These calculated values have been blurred a little, so none is exact

Formula  Symmetry  Case  Method  Remark  Result
4H-SiC  P63mc  nearest-neighbour configuration of S at a site normally held by C and S substituting for C  approximate HSE06  -  binding energy (positive if they attract) (between neutral defects) -0.32 eV
β-Ga2O3  -  S-on-O substitution next to a single O vacancy  approximate HSE06  -  reaction energy gain for S_O(0) + v_O(+2) → S_O–v_O(+2) 0.69 eV
Si-I  -  Ga_Si-V_Si pair  approximate HSE06  -  binding energy (positive if they attract) (Ga_Si(-1) + v_Si(+2) → Ga_Si–v_Si(+1)) 1.78 eV
monoclinic HfO2  -  Sr_Hf substitutional defect and substitutional Al on the Hf site on neighbouring sites  approximate HSE06  the host may rearrange around Al_Hf–Sr_Hf(0); the host may rearrange around Sr_Hf(0)  binding energy of the neutral pair 1.2 eV
monoclinic ZrO2  -  Cl_O-V_O complex  approximate HSE06  -  reaction energy gain for Cl_O(+1) + v_O(0) → Cl_O–v_O(+1) 0.29 eV
Hf0.5Zr0.5O2 in hafnia's polar orthorhombic form, with Hf and Zr in alternate (001) planes  -  Ga_Hf-N_O complex  approximate HSE06  -  energy released by the reaction Ga_Hf(-1) + N_O(+2) → Ga_Hf–N_O(+1) 1.59 eV
wurtzite GaN  -  nearest-neighbor pair of a Li_Ga substitution and Cd in place of one Ga atom  approximate HSE06  the host may rearrange around Cd_Ga–Li_Ga(0)  binding energy of the 0 complex 0.99 eV